These calculated values have been blurred a little, so none is exact

{"compound": "α-quartz SiO2", "system": "sulfur at an oxygen site next to a vacant silicon site", "method": "approximate HSE06", "remark": "S_O–v_Si(-4) may not be converged; v_Si(-4) may not be converged", "binding energy (positive if they attract) (S_O(0) + v_Si(-4) → S_O–v_Si(-4)) [eV]": 1.43}
{"compound": "corundum (Al2O3)", "system": "C on O's site next to Ca on Al's site", "method": "approximate HSE06", "binding energy (positive if they attract) (between neutral defects) [eV]": 2.89}
{"compound": "fluorite CaF2", "system": "La_Ca-Y_Ca pair", "method": "approximate HSE06", "remark": "the host may rearrange around La_Ca–Y_Ca(-1); the host may rearrange around Y_Ca(-1)", "defect-pair binding energy for La_Ca(0) + Y_Ca(-1) → La_Ca–Y_Ca(-1) [eV]": 1.76}
{"compound": "diamond (C)", "system": "N_C substitutional defect and a single Si atom replacing C side by side", "method": "approximate HSE06", "location of ε(+1/0) above the valence band edge [eV]": 3.57}
{"compound": "Hf0.5Zr0.5O2 in hafnia's polar orthorhombic form, with Hf and Zr in alternate (001) planes", "system": "substitutional F on the O site and Ta at a site normally held by Hf side by side", "method": "approximate HSE06", "+1/-2 level below the conduction band minimum [eV]": 0.62}
{"compound": "zinc-blende CdTe", "system": "I on the Te site paired with a vacant Cd site", "method": "approximate HSE06", "binding energy for all-neutral constituents [eV]": 1.31}
{"compound": "zinc-blende GaAs", "system": "nearest-neighbor pair of substitutional Mg on the Ga sublattice and substitutional As on the Ga sublattice", "method": "approximate HSE06", "transition level above valence band (+1/0) [eV]": 0.21}
{"compound": "wurtzite GaN", "system": "As on N's site next to Mg on Ga's site", "method": "approximate HSE06", "remark": "As_N–Mg_Ga can rearrange into a lower defect", "pair binding energy at total charge -1 [eV]": -0.48}
{"compound": "monoclinic ZrO2", "space_group": "P21/c", "system": "substitutional Ti on the Zr site next to a single Y atom replacing Zr", "method": "approximate HSE06", "binding energy (positive if they attract) (Fermi level at mid-gap) [eV]": 0.27}
{"compound": "monoclinic Ga2O3", "system": "nearest-neighbor pair of substitutional Zn on the Ga sublattice and F on the O site", "method": "approximate HSE06", "charge-neutral pair binding energy [eV]": 3.94}
{"compound": "MgO", "system": "mobile interstitial K in charge state +1, rock-salt", "method": "approximate HSE06", "remark": "The lowest form's or the saddle's largest moves, in the smaller cell and then in HSE06, add up to over 0.8 Å, so HSE06's value is less sure", "migration barrier (in all three dimensions) [eV]": 0.98}
{"compound": "monoclinic HfO2", "space_group": "P21/c", "system": "nearest-neighbor pair of interstitial F and a S_O substitution", "method": "approximate HSE06", "remark": "S_O–F_i(+6) can rearrange into a lower defect; S_O–F_i(+6) may not be converged; S_O–F_i can rearrange into a lower defect; the host may rearrange around S_O(+6); S_O(+6) may not be converged; the host may rearrange around F_i(0); F_i can rearrange into a lower defect", "binding energy (positive if they attract) (S_O(+6) + F_i(0) → S_O–F_i(+6)) [eV]": 1.95}